Machine-learning estimates, not calculations

crystal, method, remark, W_sep [J m-2]
YB2(11-20)/SnO2(110) junction, ML-predicted r2SCAN+rVV10, this method failed a lab check: work of separation, 2.09